Zr37Ir3Pt10 [Cmc21] by ML-r²SCAN => second-order elastic constant C33 192 GPa